Machine-learning estimates, not calculations

## orthorhombic hafnium dioxide in Pca21, complex formed by nickel in an interstitial position and substitutional titanium on the hafnium site
estimated HSE06 results
remark: shallow levels aren't counted
charge-state transition level (-/2-) under the CBM: 1.01 eV

## 4H-carborundum, complex formed by substitutional tungsten on the silicon site and substitutional nitrogen on the carbon site
ML-HSE06 results
remark: shallow levels aren't counted
charge-state transition level (2+/+) under the CBM: 2.08 eV